ML estimates for possibly hypothetical materials (not calculations).

[ML-HSE06 with spin–orbit coupling] AlSb/In0.5Ga0.5As0.375Sb0.625 heterojunction, strained to InP (001) (remark: this method failed a lab check): barrier height for electrons going from AlSb to In0.5Ga0.5As0.375Sb0.625 = -0.48 eV
[ML-HSE06 with spin–orbit coupling] In0.1875Ga0.8125As0.3125P0.6875/AlAs0.3125P0.6875 on GaP(001) (remark: this method failed a lab check): barrier height for electrons going from In0.1875Ga0.8125As0.3125P0.6875 to AlAs0.3125P0.6875 = -0.53 eV
[ML-HSE06 with spin–orbit coupling] Al0.25Ga0.75N/ZnO heterojunction, strained to GaN (0001) (remark: this method failed a lab check): barrier height for electrons going from Al0.25Ga0.75N to ZnO = -0.68 eV
[ML-HSE06 with spin–orbit coupling] In0.625Ga0.375As/In0.3125Al0.25Ga0.4375As heterojunction, strained to InP (001) (remark: this method failed a lab check): barrier height for electrons going from In0.625Ga0.375As to In0.3125Al0.25Ga0.4375As = 0.40 eV
[ML-HSE06 with spin–orbit coupling] In0.375Al0.625As/GaAs0.5625Sb0.4375 heterojunction, strained to InP (001) (remark: this method failed a lab check): barrier height for electrons going from In0.375Al0.625As to GaAs0.5625Sb0.4375 = -0.25 eV
[ML-HSE06 with spin–orbit coupling] Al0.1875Ga0.8125As/GaAs0.875Sb0.125 heterojunction, strained to GaAs (001) (remark: this method failed a lab check): barrier height for electrons going from Al0.1875Ga0.8125As to GaAs0.875Sb0.125 = -0.16 eV
[ML-HSE06 with spin–orbit coupling] Zn0.1875Cd0.8125Te/Hg0.5625Mg0.4375Te on Zn0.5Cd0.5Te(001) (remark: this method failed a lab check): barrier height for electrons going from Zn0.1875Cd0.8125Te to Hg0.5625Mg0.4375Te = -0.36 eV
[ML-HSE06 with spin–orbit coupling] Cd0.5Mg0.5Te/Cd0.75Mg0.25Te heterojunction, strained to CdS0.125Te0.875 (001) (remark: this method failed a lab check): barrier height for electrons going from Cd0.5Mg0.5Te to Cd0.75Mg0.25Te = -0.26 eV
[ML-HSE06 with spin–orbit coupling] CdSe/Cd0.9375Mg0.0625S0.75Te0.25 heterojunction, strained to InAs (001) (remark: this method failed a lab check): barrier height for electrons going from CdSe to Cd0.9375Mg0.0625S0.75Te0.25 = 0.22 eV
[ML-HSE06 with spin–orbit coupling] In0.6875Ga0.3125As/In0.5625Al0.4375As on InP(110) (remark: this method failed a lab check): barrier height for electrons going from In0.6875Ga0.3125As to In0.5625Al0.4375As = 0.51 eV
[ML-HSE06 with spin–orbit coupling] InP/GaAs0.9375P0.0625 heterojunction, strained to InP (110) (remark: this method failed a lab check): barrier height for electrons going from InP to GaAs0.9375P0.0625 = -0.28 eV
[ML-HSE06 with spin–orbit coupling] In0.375Ga0.625As0.5625Sb0.4375/AlAs heterojunction, strained to InAs0.9375Sb0.0625 (110) (remark: this method failed a lab check): barrier height for electrons going from In0.375Ga0.625As0.5625Sb0.4375 to AlAs = 0.50 eV
[ML-HSE06 with spin–orbit coupling] Al0.0625Ga0.9375N/Mg0.25Cd0.0625Zn0.6875O heterojunction, strained to AlN (0001) (remark: this method failed a lab check): barrier height for electrons going from Al0.0625Ga0.9375N to Mg0.25Cd0.0625Zn0.6875O = -0.36 eV
[ML-HSE06 with spin–orbit coupling] In0.8125Ga0.1875P/In0.25Al0.75As0.5Sb0.5 heterojunction, strained to In0.75Al0.25As (001) (remark: this method failed a lab check): barrier height for electrons going from In0.8125Ga0.1875P to In0.25Al0.75As0.5Sb0.5 = 0.75 eV
[ML-HSE06 with spin–orbit coupling] AlAs0.4375Sb0.5625/In0.125Al0.0625Ga0.8125As heterojunction, strained to InP (001) (remark: this method failed a lab check): barrier height for electrons going from AlAs0.4375Sb0.5625 to In0.125Al0.0625Ga0.8125As = -0.70 eV
[ML-HSE06 with spin–orbit coupling] Zn0.0625Mg0.9375S/Al0.8125Ga0.1875As heterojunction, strained to InP (001) (remark: this method failed a lab check): barrier height for electrons going from Zn0.0625Mg0.9375S to Al0.8125Ga0.1875As = -0.27 eV